ML-DFT (r2SCAN) predicts that tetragonal Dy₂PdAl₄P₂(0 0 1) (I4/mmm) has a work function of 2.63 eV.

ML-r2SCAN+rVV10 gives 26.6Ta₂O₅–43TiO₂–30.4ZrO₂ glass (mol%) (remark: a learned potential made the glass) a Young's modulus of 109 GPa.

ML-r2SCAN and r2SCAN+rVV10 gives Be8Zn4Te3Se9 (Cmc21) a static dielectric constant of 8.5.

ML-DFT (r2SCAN) predicts that orthorhombic Gd₂Zr₃Ga₄O₁₅ (Pnma) has a static dielectric constant of 19.8.